Provenance: each value below was estimated by a machine-learned model emulating the named method, and none was calculated or measured. Some random noise has been added.

Estimated HSE06 predicts the complex binding energy for neutral pair from neutral constituents (positive = bound) for C on O's site next to interstitial Cr in wurtzite BeO (P63mc) to be about 8.00 eV.
The estimated r2SCAN+rVV10 relaxed separation work (lower of the values for leaving the impurity on the film or on the substrate) for Ta (110) bonded to AlF$_{3}$ (01$\bar{1}$2) (rhombohedral trifluoride structure) with carbon at 0.67 monolayer coverage in between (remark: this method failed a lab check: a work of adhesion's change between two substrates) is 1.2 J m⁻².
Estimated binding energy of the complex for neutral pair from neutral constituents (> 0 is attractive) for Au on Si's site next to Hf on Si's site in zinc-blende SiGe (F-43m, an ordered alloy) (estimated HSE06): 1.0 eV.
The estimated r2SCAN+rVV10 data give the relaxed work of separation (impurity left on the energetically preferred surface) for the Ti (0001)/Ga-ended Ti$_{2}$GaC (0001) (211 MAX structure) interface after the addition of 0.86 ML of sulfur (remark: this method has passed no lab check, and failed one on pairs that react) as 0.9 J m⁻².
The value we adopt for the estimated HSE06 binding energy (positive if they attract) (between neutral defects) of a Pd–Na defect pair (Pd_i–Na_i) in alpha-Al2O3 (R-3c, rhombohedral) is 1.58 eV.
For the Pd (001)/Y$_{2}$SiO$_{5}$ ($\bar{1}$11) (X2 oxyorthosilicate structure) stack with 1.11 ML of manganese between the layers (remark: not checked against measurements), the estimated r2SCAN relaxed separation energy per unit area is about 1.88 J m⁻².
At the estimated r2SCAN level, the interfacial dopant segregation energy for an extra palladium atom between lattice sites at an interface site in the Zr$_{3}$Au (relaxed from COD 1510331)/Si (110) stack (remark: an idealized interface) is -2.4 eV.
As for a complex of one vacancy and four Sb on adjoining lattice sites in silicon with an extra gold atom between lattice sites attached (remark: all defects neutral), the interstitial-to-cluster binding energy with estimated HSE06 comes out at 2.6 eV.
[estimated r2SCAN] The bulk-to-interface transfer energy (dopant energy at the best interface site minus that in the semiconductor) for one arsenic atom in place of a host Si atom in the interfacial region of ScNi$_{2}$Ga/Si (001) (remark: an idealized interface) is -1.0 eV.
As for the Pb/Si (110) heterointerface hosting interstitial niobium (remark: an idealized interface), the interfacial dopant segregation energy with estimated r2SCAN comes out at about -1.6 eV.
This section concerns an interstitial molybdenum atom neighboring a substitutional bismuth impurity in Ge, whose binding energy (positive if they attract) (between neutral defects) in estimated HSE06 is 0.35 eV.
System: phosphorus substituting for Si in the interfacial region of a-HfTiO$_{4}$/Si (001) (remark: an idealized interface; a learned potential made the glass); functional: estimated r2SCAN; interfacial dopant segregation energy: about -1.0 eV.
If you need the interfacial dopant segregation energy for tellurium on the Si sublattice at an interface site in the NbB/Si (111) stack (remark: an idealized interface), estimated r2SCAN gives -1.73 eV.
For a system consisting of the defect in diamond cubic silicon (Fd-3m) made by adding the Zn_i defect to a vacancy whose nearest neighbours include one As (remark: all defects neutral), the estimated HSE06 incremental interstitial binding energy is about 5.14 eV.
Estimated association energy for neutral defects (energy cost of separating the pair) for an interstitial Zn atom neighboring a substitutional Te impurity at the O site in tetragonal STO (estimated HSE06): 0.6 eV.
